Surrogate-model predictions

formula & case & method & remark & E_C − ε(+1/0) [eV] \\
\hline
4H-SiC & extra Li atom between lattice sites paired with Li on the C sublattice at nearest-neighbour distance & ML-estimated HSE06 & shallow levels aren't counted & 2.24 \\